Formula	Space group	Functional	r2SCAN Eg w/o SOC [eV]
strontium arsenide (Sr5As4)	C2/c, #15	ML-DFT-r2SCAN	0.81
K2RbCuBi2Br11	C2/c, #15	ML-DFT-r2SCAN	0.83